Within ML-r2SCAN+rVV10, Np6KO18 (#1) is found to have a mean electron mass of 6.3 m_e.